Approximate values from a learned model for materials that may not exist:

When the point defect V_O^0 in PbAlO(BiO3) in Pnma, no. 62 (O-rich conditions) is calculated with ML-r²SCAN, the ΔEf is 4.00 eV.

When the point defect V_Cr^0 in CrAsO4 in I41md, no. 109 (Cr-rich conditions) is calculated with ML-r²SCAN+U, the ΔEf is 8.69 eV.

When the point defect V_S^0 in S3Nb in Fm-3m, no. 225 (S-rich conditions) is calculated with ML-r²SCAN, the ΔEf is -0.14 eV.

We ran ML-r²SCAN on the point defect V_N^0 in CuNiSn4Ge4N6 in R-3m, no. 166 (N-rich conditions) and found that its ΔEf is 0.57 eV.

We ran ML-r²SCAN+rVV10 on the point defect V_Se^0 in La4SiSb2Se in P2/m, no. 10 (Se-rich conditions) and found that its ΔEf is 5.14 eV.

We ran ML-r²SCAN+rVV10 on the point defect V_Se^0 in CoNb2Se6 in C2/m, no. 12 (Se-rich conditions) and found that its ΔEf is 1.69 eV.

We ran ML-r²SCAN+U on the point defect V_O^0 in Tb2MgZrO6 in P21/c, no. 14 (O-rich conditions) and found that its ΔEf is 7.17 eV.

We ran ML-r²SCAN on a neutral Co vacancy in Mg2Sc7Al7Co2 in P3m1 (Co-rich) and found that its ΔEf is 0.91 eV.

When a neutral S vacancy in CuPS2 in Pnma (S-rich) is calculated with ML-r²SCAN, the ΔEf is 1.61 eV.

When the point defect V_Y^0 in YCuS2 in R-3m, no. 166 (Y-rich conditions) is calculated with ML-r²SCAN, the ΔEf is 8.95 eV.

When the point defect V_Ge^0 in SrNi2Ge in P63/mmc, no. 194 (Ge-rich conditions) is calculated with ML-r²SCAN, the ΔEf is 3.18 eV.

We ran ML-r²SCAN on the point defect V_Mg^0 in Sc3MgB in P3121, no. 152 (Mg-rich conditions) and found that its ΔEf is 1.61 eV.

When the point defect V_O^0 in PbMn2O5 in P-1, no. 2 (O-rich conditions) is calculated with ML-r²SCAN+U, the ΔEf is 2.42 eV.

When the point defect V_Zr^0 in Ga6Ir7Zr16 in Fm-3m, no. 225 (Zr-rich conditions) is calculated with ML-r²SCAN, the ΔEf is 1.48 eV.

When the point defect V_Sn^0 in Au2Sn2Ge in P63/mmc, no. 194 (Sn-rich conditions) is calculated with ML-r²SCAN, the ΔEf is 0.73 eV.

When a neutral O vacancy in AsTiO3 in Pnma (O-rich) is calculated with ML-HSE06, the ΔEf is 3.80 eV.

We ran ML-r²SCAN on the point defect V_Cu^0 in Ba2Cu3AlGe4 in P-4m2, no. 115 (Cu-rich conditions) and found that its ΔEf is 0.59 eV.

We ran ML-r²SCAN on the point defect V_N^0 in CaGeN2 in R-3m, no. 166 (N-rich conditions) and found that its ΔEf is 2.31 eV.

We ran ML-r²SCAN on the point defect V_Ag^0 in HfSi5AgOsRu in P-1, no. 2 (Ag-rich conditions) and found that its ΔEf is 0.62 eV.

We ran ML-r²SCAN on the point defect V_Nb^0 in NbMg2 in C2/m, no. 12 (Nb-rich conditions) and found that its ΔEf is 1.80 eV.

We ran ML-r²SCAN on the point defect V_O^0 in Ca5Pr4Bi6O20 in P21, no. 4 (O-rich conditions) and found that its ΔEf is 3.38 eV.

We ran ML-r²SCAN on a neutral Si vacancy in Co2SiO4 in I-42d (Si-rich) and found that its ΔEf is 11.67 eV.

When the point defect V_Sb^0 in InSbTe4 in C2/m, no. 12 (Sb-rich conditions) is calculated with ML-r²SCAN+rVV10, the ΔEf is 1.31 eV.

We ran ML-r²SCAN on a neutral O vacancy in SrAgO2 in Cmcm (O-rich) and found that its ΔEf is 1.49 eV.